Machine-learned estimates follow: all values approximate what the named method would give, and none is a calculation or measurement. Some random noise has been added.

At the surrogate DFT (r2SCAN) level, the work of separation after relaxation for the interface between Rh(111) and TiN(001) containing Zr at 3.4 atoms per nm² (remark: not checked against measurements) is 2.0 J m⁻².
What does surrogate DFT (r2SCAN) give for the relaxed separation work of the Nb(110)/SrO-terminated SrTiO<sub>3</sub>(001) interface after the addition of C at a dose of 9.9e14 cm^-2 (remark: not checked against measurements)? about 1.3 J m⁻².
Estimated relaxed work of separation (impurity left on the energetically preferred surface) for the Nb(110)/YB-terminated YB<sub>2</sub>(11-21) junction incorporating a sheet density of 6.3e14 C atoms per cm² (remark: this method has passed no lab check, and failed one on pairs that react) (surrogate r²SCAN+rVV10): 3.5 J m⁻².
What does surrogate r²SCAN+rVV10 give for the interfacial work of separation of Li<sub>2</sub>O(111) covered first with an amount of F equivalent to 0.33 ML and then with Pt(111) (remark: this method failed a lab check: a work of adhesion's change between two substrates)? 1.07 J m⁻².
